Rough figures, taken from calculations and perturbed at random

compound	space group	case	method	remark	result
β-Ga2O3	-	Si_Ga-C_O associate	approximate DFT-HSE06	C_O–Si_Ga(+5) may not be converged	(5+/+) defect level above the top of the valence band 2.81 eV
HfZrO4	Pc	C on O's site next to C on O's site, an ordered alloy	approximate DFT-HSE06	the host may rearrange around C_O–C_O(+6); C_O–C_O(+6) may not be converged; a level of C_O–C_O may be missing	association energy (isolated defects minus complex) for C_O••• + C_O••• ⇌ (C_O-C_O)•••••• 2 eV
monoclinic HfO2	P21/c	Si on Hf's site next to a vacancy of Hf	approximate DFT-HSE06	the host may rearrange around Si_Hf–v_Hf(0); Si_Hf–v_Hf can rearrange into a lower defect; the host may rearrange around v_Hf(0)	association energy (isolated defects minus complex) for neutral defects 0.92 eV
cubic Y2O3	Ia-3	F on O's site next to a vacancy of Y	approximate DFT-HSE06	-	association energy (isolated defects minus complex) for EF = Ev + Eg/2 1.44 eV